Approximate values from a learned model for materials that may not exist

[ML-r2SCAN+rVV10 shifted to the HSE06 gap] Ca1 Mg1 Na2 Sb2 [P-4m2]: photovoltaic efficiency limit of a 0.5 μm film from direct optical transitions = 20 %
[ML-r2SCAN shifted to the HSE06 gap + spin-orbit coupling] Bi1 Cu1 Se2 [Pnma]: photovoltaic efficiency limit of a 0.5 μm film from direct optical transitions = 22 %
[ML-r2SCAN shifted to the HSE06 gap] Ac2 Cs1 K1 O16 S4 [P21/m]: photovoltaic efficiency limit of a 0.5 μm film from direct optical transitions = 0 %
[ML-r2SCAN+U shifted to the HSE06 gap] Cr8 Mg1 Mn3 O16 [P-4m2]: photovoltaic efficiency limit of a 0.5 μm film from direct optical transitions = 1 %
[ML-r2SCAN+rVV10 shifted to the HSE06 gap] C7H8BIO3 [P-1]: photovoltaic efficiency limit of a 0.5 μm film from direct optical transitions = 0 %
[ML-r2SCAN shifted to the HSE06 gap + spin-orbit coupling] I4 K1 Na2 Rb1 [P2/m]: photovoltaic efficiency limit of a 0.5 μm film from direct optical transitions = 0 %
[ML-r2SCAN+U shifted to the HSE06 gap] Mo1 O8 P2 Sn1 [C2/c]: photovoltaic efficiency limit of a 0.5 μm film from direct optical transitions = 15 %
[ML-r2SCAN+rVV10 shifted to the HSE06 gap] Ge1 Ra12 Se20 Si3 [Pnma]: photovoltaic efficiency limit of a 0.5 μm film from direct optical transitions = 12 %